Rough figures, taken from calculations and perturbed at random

compound & space group & case & functional & remark & result \\
\hline
wurtzite GaN & P63mc & Mn at a Ga site next to an extra, interstitial F atom & approximate HSE06 & Mn_Ga–F_i can rearrange into a lower defect; F_i can rearrange into a lower defect & binding energy (positive if they attract) (Mn_Ga(0) + F_i(-1) → Mn_Ga–F_i(-1)) 1.08 eV \\
HfO2 & Pca21 & interstitial H atom in the first coordination shell of N occupying one O site & approximate HSE06 & - & defect-pair binding energy for N_O(+1) + H_i(+1) → N_O–H_i(+2) 0.08 eV \\
β-Ga2O3 & - & In_Ga-V_O complex & approximate HSE06 & - & equilibrium binding energy at the host's own trapped hole's level 0.01 eV \\
rutile SnO2 & P42/mnm & substitutional F on the O site with the V_O defect as its nearest neighbour & approximate HSE06 & - & pair binding energy (F_O(+1) + v_O(0) → F_O–v_O(+1)) 0.16 eV \\
wurtzite AlN & P63mc & nearest-neighbour configuration of one B atom in place of a host Al atom and Y substituting for Al & approximate HSE06 & - & binding energy associated with B_Al(+1) + Y_Al(0) → B_Al–Y_Al(+1) 0.93 eV \\
Si2N2O & Cmc21 & B substituting for Si and a single O vacancy on neighbouring sites & approximate HSE06 & - & energy released by the reaction B_Si(0) + v_O(0) → B_Si–v_O(0) 2.8 eV \\
silicon & - & Si_i interstitial beside gallium on the silicon site & approximate HSE06 & Ga_Si–Si_i(+1) has rearranged away from the named sites & binding energy (positive if they attract) (between neutral defects) 2.05 eV \\
zinc-blende CdTe & F-43m & Ag-on-Cd substitution next to one Cl atom in place of a host Te atom & approximate HSE06 & - & neutral binding energy 1.53 eV \\
c-BN & - & Be_B-Be_B pair & approximate HSE06 & - & energy gain upon Be_B(-1) + Be_B(-1) + h⁺ → Be_B–Be_B(-1) 0.65 eV \\
HfZrO4 & Pc & W on Hf's site next to a vacancy of Zr, an ordered alloy & approximate HSE06 & v_Zr(0) can rearrange into a lower defect; the host may rearrange around v_Zr(0); v_Zr can rearrange into a lower defect; a level of W_Hf–v_Zr may be missing & binding energy of the neutral pair 4.34 eV \\
wurtzite ZnO & - & Al on the Zn sublattice as a nearest neighbour of the H interstitial & approximate HSE06 & - & binding energy evaluated at the valence band's top -0.3 eV \\